Estimated by a model fitted to DFT

[estimated HSE06 hybrid DFT] beta-SiC, P dopant on a Si site neighboring a Sn dopant on a C site: complex binding energy for P_Si^{+} + Sn_C^{0} → (P_Si-Sn_C)^{+} (energy cost of separating the pair) = 0.53 eV